Neural-network predictions for materials that may not exist.

We ran ML-r2SCAN on GaNi₁₃Bi₂SbP₂ in I4₁md and found that its resistivity times mean free path along best axis is 12.5 ×10⁻¹⁶ Ω m².

When Pt₂Bi₃Sb in R-3 is calculated with ML-r2SCAN, the resistivity times mean free path along best axis is 25.7 ×10⁻¹⁶ Ω m².

When SnZrZn₂Ge₄ in P4mm is calculated with ML-r2SCAN, the resistivity times mean free path along best axis is 22.9 ×10⁻¹⁶ Ω m².

When La₂Sn₄Rh₃ in Cmce is calculated with ML-r2SCAN, the resistivity times mean free path along best axis is 17.9 ×10⁻¹⁶ Ω m².